Estimates, from a fitted model

# ML-estimated highest zone-centre phonon frequency [cm⁻¹]; ML-estimated volume per atom [Å³]
sodium tin nitride NaSn2N3 is 700, 13.6
holmium arsenide HoAs2 is 230, 21
gadolinium niobium oxide Gd3NbO7 is 840, 13.6
Pd3PO5F is 1100, 12.5
Lu0.9Y0.1H1.96N0.02 is 1300, 10.9
RbGe2As2 is 300, 28
NaWBr6 is 250, 31
Ba2VC3Br3N6 is 2000, 19.0
chromium aluminum oxide CrAl3O6 is 810, 9.1
silver dysprosium silicide AgDy2Si3 is 380, 19.4
ReAgSe4 is 280, 22
CoY2O4 is 670, 13.0
NaAsTe2 is 200, 30
magnesium copper tungsten oxide Mg2CuWO6 is 850, 10.4
LiBr0.53Cl0.47 is 220, 19.3
Ba2Ca3Mo4P2O22 is 1100, 13.8
CeGaSb2 is 200, 27
CuNa(ReO4)2 is 950, 13.6
Mn(BF4)F (C2/c) is 1200, 13.1
VH6C6S2P4 (P212121) is 2800, 14.6
TaGa2O4 is 830, 13.9
Ba3SbGe2Au3 is 180, 29
neodymium cobalt ruthenium oxide Nd2CoRuO6 is 630, 12.0
cadmium palladium germanide Cd1.9Pd0.1Ge is 180, 22